(14-50) Cs6Ca4Pu3MnF28 surface in R-3, from the bulk band edges by ML-r²SCAN+U => ionization potential 5.21 eV
(110) Al2AsP surface in I-42d, from the bulk band edges by ML-r2SCAN => ionization potential 5.76 eV
(100) Ca2AgSbS4 surface in Fmm2, from the bulk band edges by ML-HSE06 => ionization potential 4.91 eV
(11-20) GeAsTe3 surface in P-31m, from the bulk band edges by ML-r²SCAN+rVV10 => ionization potential 4.93 eV
(010) C9H8S3 surface in P2_12_12_1, from the bulk band edges by ML-HSE06 => ionization potential 5.45 eV
Ba5Al6O14 in Cmc21, (100) surface, from the bulk band edges by ML-r2SCAN => ionization potential 4.64 eV
MnMo2F12 in P-1, (001) surface, from the bulk band edges by ML-r²SCAN+U+rVV10 => ionization potential 7.80 eV
(102) MgGa2GeN4 surface in I-42m, from the bulk band edges by ML-r2SCAN => ionization potential 5.93 eV